compound, theory, interface energy [J/m²]
ScCo contact on ZnTe (110), ML-r2SCAN, 0.14